Predictions of a model fitted to DFT for known or invented materials.

Q: What does ML-DFT (r2SCAN) give for ordered Mg0.75Zn0.25Ni6Pd in P3m1, trigonal?
A: The maximum Drude plasma frequency is 4.46 eV.